monoclinic C2H2BCl3IN in P21/c
functional: ML-r2SCAN+rVV10 shifted to the HSE06 gap
589 nm refractive index: 1.8

Eu2SiF6 in Fmmm
functional: ML-r2SCAN+rVV10 shifted to the HSE06 gap
589 nm refractive index: 1.7

rhombohedral Ag3TaTeS3 in R3m
functional: ML-r2SCAN shifted to the HSE06 gap
589 nm refractive index: 2.6

orthorhombic OsFBr3 in Pbam
functional: ML-r2SCAN+rVV10 shifted to the HSE06 gap
589 nm refractive index: 3.0